Machine-learning estimates, not calculations

1. Cd(0001) with a Mo(100) overlayer: ML-estimated r2SCAN+rVV10 work of separation 2.5 J/m²
2. Cs2O(0001) with a BaSe3(101) overlayer: ML-estimated r2SCAN+rVV10 work of separation 0.3 J/m²
3. interface between Ce(001) and WSi-terminated W5Si3(110): ML-estimated r2SCAN+rVV10 (remark: this method has passed no lab check, and failed one on pairs that react) work of separation 3.4 J/m²
4. Ir(111) on YF3(010) (β-YF3 structure): ML-estimated r2SCAN+rVV10 (remark: this method failed a lab check: a work of adhesion's change between two substrates) work of separation 0.4 J/m²
5. cubic CdS(110) with a LaScO3(001) overlayer: ML-estimated r2SCAN+rVV10 work of separation 1.3 J/m²
6. Fe3Al(100) with a ZrB2(0001) overlayer: ML-estimated r2SCAN+rVV10 work of separation 5.8 J/m²
7. MgSiN2(010) with a CuAu3(100) overlayer: ML-estimated r2SCAN+rVV10 (remark: this method failed a lab check: work of separation) work of separation 1.6 J/m²
8. ZrRh3(100) with a Mo2B(101) overlayer: ML-estimated r2SCAN+rVV10 work of separation 5.4 J/m²